Estimates for ideal, clean interfaces

{"formula": "Pm-3m ZrRh3(100) on P63/mmc MoSe2(0001)", "xc": "ML-predicted r²SCAN+rVV10", "remark": "this method failed a lab check: work of separation", "work of separation [J/m²]": 1.7}
{"formula": "PaAs2(001) with a Zr3O(0001) overlayer", "xc": "ML-predicted r²SCAN+rVV10", "work of separation [J/m²]": 3.2}
{"formula": "AgCl(110) with a RuO2(100) overlayer", "xc": "ML-predicted r²SCAN+rVV10", "remark": "this method failed a lab check: work of separation", "work of separation [J/m²]": 1}
{"formula": "PdHg(101) with a V3B4(001) overlayer", "xc": "ML-predicted r²SCAN+rVV10", "work of separation [J/m²]": 3.1}
{"formula": "Ir(111) on PdSi(011) (MnP structure)", "xc": "ML-predicted r²SCAN+rVV10", "remark": "this method has passed no lab check, and failed one on pairs that react", "work of separation [J/m²]": 3.7}
{"formula": "K2Te(110) with a Nb2Se9(001) overlayer", "xc": "ML-predicted r²SCAN+rVV10", "work of separation [J/m²]": 0.3}
{"formula": "Cmcm YGe(010) on I-4 Zr3Te(101)", "xc": "ML-predicted r²SCAN+rVV10", "work of separation [J/m²]": 2.1}
{"formula": "I4/mmm Th2N2Te(102) on Pnnm FeAs2(010)", "xc": "ML-predicted r²SCAN+rVV10", "work of separation [J/m²]": 0.8}
{"formula": "cubic GaN(110) with a CdAs2(100) overlayer", "xc": "ML-predicted r²SCAN+rVV10", "work of separation [J/m²]": 1.1}
{"formula": "tetragonal ZrO2(100) with a Zr2Se(100) overlayer", "xc": "ML-predicted r²SCAN+rVV10", "remark": "this method failed a lab check: work of separation", "work of separation [J/m²]": 1.4}
{"formula": "Ca4Sb2O(001) with a Re(0001) overlayer", "xc": "ML-predicted r²SCAN+rVV10", "remark": "this method failed a lab check: work of separation", "work of separation [J/m²]": 1.7}
{"formula": "MnBi(10-10) with a TbTe(100) overlayer", "xc": "ML-predicted r²SCAN+rVV10", "work of separation [J/m²]": 0.9}
{"formula": "ZrPtGe(100) with a Ni(100) overlayer", "xc": "ML-predicted r²SCAN+rVV10", "work of separation [J/m²]": 4.1}
{"formula": "As(0001) with a TiO(001) overlayer", "xc": "ML-predicted r²SCAN+rVV10", "work of separation [J/m²]": 1.6}
{"formula": "Pt(001) in contact with NiSi(210) (MnP structure)", "xc": "ML-predicted r²SCAN+rVV10", "remark": "this method has passed no lab check, and failed one on pairs that react", "work of separation [J/m²]": 4.2}
{"formula": "KNdTe2(10-14) with a SnO2(100) overlayer", "xc": "ML-predicted r²SCAN+rVV10", "work of separation [J/m²]": 1}